Formula & Space group & Case & Method & Remark & E(+/0) - E_VBM [eV] \\
\hline
Sn2SrO5 & Cmcm & Sn-on-Sr antisite defect & ML-HSE06 hybrid DFT & further charges may be stable & 2.20 \\